Estimated by a model fitted to DFT

HfZrO4 (Pc), Cd on Zr's site next to a vacancy of O, an ordered alloy by estimated HSE06 (remark: shallow levels aren't counted) → transition level above valence band (+2/0) 0.83 eV
InGaZnO4 (P2/m), Cd on Zn's site next to a vacancy of O, an ordered alloy by surrogate HSE06 → binding energy (positive if they attract) (Cd_Zn(0) + v_O(+2) → Cd_Zn–v_O(+2)) 0.06 eV
alpha-Al2O3 (R-3c), B on Al's site next to La on Al's site by surrogate HSE06 (remark: shallow levels aren't counted) → transition level below conduction band (0/-2) 0.95 eV
rutile TiO2, F-Na pair (F_O–Na_Ti) by ML-HSE06 → binding energy (positive if they attract) (between neutral defects) 3.34 eV
2H-WSe2 (P63/mmc), Zn on W's site next to interstitial W by ML-HSE06 → binding energy (positive if they attract) (Fermi level at mid-gap) 2.47 eV
monoclinic HfO2, Te-N pair (Te_O–N_i) by ML-predicted HSE06 → binding energy (positive if they attract) (Te_O(0) + N_i(-3) → Te_O–N_i(-3)) 0.59 eV
4H-SiC, Si-vacancy-assisted migration of Si-site Sr, q=0 by ML-estimated r2SCAN → migration barrier 4.76 eV
beta-Ga2O3 (C2/m), Cd-F pair (Cd_Ga–F_O) by surrogate HSE06 → binding energy (positive if they attract) (between neutral defects) 4.08 eV
alpha-SnO, Cu-F pair (Cu_Sn–F_i) by ML-estimated HSE06 → binding energy (positive if they attract) (between neutral defects) 0.66 eV
Y2O3 (Ia-3), P migration by the vacancy mechanism, bixbyite, on O's site, paired with a vacancy of O, charge +3 by ML-predicted HSE06 → migration barrier 1.88 eV
zinc blende InP, O-Fe pair (O_P–Fe_i) by ML-HSE06 → binding energy (positive if they attract) (between neutral defects) 0.56 eV
zinc blende SiGe (F-43m), Al-Fe pair (Al_Si–Fe_i), ordered alloy structure by estimated HSE06 (remark: shallow levels aren't counted) → transition level above valence band (+1/0) 0.02 eV
wurtzite GaN, interstitial Ru (Ru_i) diffusion, q=+3 by estimated HSE06 → migration barrier 1.86 eV
diamond-cubic Si, Si-vacancy-assisted migration of Si-site C, q=0 by estimated HSE06 → migration barrier 2.72 eV
rutile SnO2 (P42/mnm), In-Na pair (In_Sn–Na_i) by ML-predicted HSE06 (remark: shallow levels aren't counted) → transition level above valence band (+1/0) 0.18 eV
wurtzite BeO, interstitial Ga (Ga_i) diffusion, q=+1 by estimated r2SCAN → migration barrier 0.84 eV